Machine-learning estimates, not calculations

compound, symmetry, case, functional, remark, result
beta-Ga₂O₃, C2/m, pair made of a vanadium interstitial and S on the O site, ML-estimated HSE06 hybrid DFT, shallow levels aren't counted, trap level Et − Ev (+1/0) 3.9 eV
3C-SiC, -, nearest-neighbor pair of a Mn_i interstitial and P in place of one Si atom, ML-predicted HSE06, -, binding energy at E_F = the valence band's top -1.16 eV
diamond cubic Si, Fd-3m, S-on-Si substitution immediately neighbouring Ni at an interstitial site, ML-estimated HSE06, -, binding energy (positive if they attract) (S_Si(0) + Ni_i(0) → S_Si–Ni_i(0)) 0.43 eV
rutile SnO2, -, interstitial K immediately neighbouring Zr at a site normally held by Sn, ML-HSE06, -, pair binding energy for a Fermi level at the conduction band's bottom 0.15 eV
Sc2O3, -, "S substituting O and migrating via a O vacancy in charge state +2, bixbyite", estimated HSE06, -, long-range migration barrier 1.8 eV
quartz-type GeO2, -, Hf on the Ge sublattice as a nearest neighbour of interstitial Na, estimated HSE06, -, equilibrium binding energy at mid-gap 0.22 eV
rhombohedral LaAlO3, R-3c, one Be atom in an interstitial position with a single Cr interstitial as its nearest neighbour, ML-HSE06, -, charge-neutral pair binding energy 0.84 eV
baddeleyite-type HfO2, -, Cd atom occupying a Hf site next to substitutional Sr on the Hf sublattice, surrogate HSE06, -, binding energy evaluated at mid-gap -0.66 eV